In0.625Al0.375As0.9375P0.0625/Al0.125Ga0.875As0.1875Sb0.8125 heterojunction grown on InAs(001)
functional: ML-HSE06+SOC
remark: this method failed a lab check
band offset CBM(Al0.125Ga0.875As0.1875Sb0.8125) − CBM(In0.625Al0.375As0.9375P0.0625): 0.3 eV

Si0.25Ge0.75/Si0.5Ge0.5 heterojunction grown on Si(001)
functional: ML-HSE06+SOC
remark: this method failed a lab check
band offset CBM(Si0.5Ge0.5) − CBM(Si0.25Ge0.75): -0.1 eV